Estimates, from a fitted model

Columns: ML-estimated forbidden gap [eV]; ML-estimated formation enthalpy [eV/atom]
K0.06Rb0.94I (potassium rubidium iodide) [Fm-3m]: 5.81, -1.70
Ba3GeSb2Se8: 1.11, -1.17
SnGeTe4: 0.27, -0.18
CaGa2As2: 0.74, -0.74
Na1.94K0.06HgSiS4: 2.85, -0.95
Ta2Pd0.85Pt0.15S6: 0.76, -0.91
Ge0.84Sn0.16O2: 4.33, -1.95
Mg0.9215Zn0.0485Ga1.98O4 (magnesium zinc gallium oxide) [Fd-3m]: 5.36, -2.53
Mg0.95Cr0.05FeO4B: 2.40, -2.47
Co0.1Bi2Te2.4Se0.6: 0.28, -0.20
In2CaGeSe6: 2.04, -0.88
Mn3V1.8Ge0.2O8: 2.15, -2.28
Hg2Tl8CeRb3I18: 2.20, -0.88
K4(SnSe5)3: 1.85, -0.64
Cs2Si3Sb2S10: 2.73, -0.86
In2FeS3.7Se0.3: 1.36, -0.69
AgGaNa6As2Se8: 2.07, -0.83
GaCu2BSe4: 2.39, -0.42
Na2CuSbTe3: 0.90, -0.52
Ca0.8Mn0.2SiN2: 3.52, -1.41
LiIn2Cu0.7Ag0.3Se4: 1.40, -0.73
NdTlHgS3 (neodymium thallium mercury sulfide): 2.18, -1.15
Ga0.21In0.79As0.76Sb0.24: 0.36, -0.26
BiTeClO3: 3.06, -1.20
Cs2KFe0.97Co0.03Cl6 [Fm-3m]: 2.21, -1.87
Rb2ReH9 (rubidium rhenium hydride): 5.51, -0.24
CsSiB3S7 [Pna2_1]: 3.45, -0.80
PdPb2O4 (palladium lead oxide): 0.92, -0.97
Hg0.926Al0.0647Ga0.0013Te1.008: 0.28, -0.20
FeGa2.9Al0.1 intermetallic: 0.41, -0.21
BaAg2Se2 (barium silver selenide): 1.63, -1.03
LiCdAs (lithium cadmium arsenide): 0.60, -0.55